# Values estimated by a neural network for known or invented materials (not simulated directly)

When Sr2Ba4Mn3F2 (space group I4/mmm) is calculated with ML-r2SCAN meta-GGA, the mean interband ε2 from 800 to 2500 nm is 19. We ran ML-r2SCAN meta-GGA on SrGeNiH4 (space group No. 198) and found that its hydrostatic bulk modulus is 46 GPa.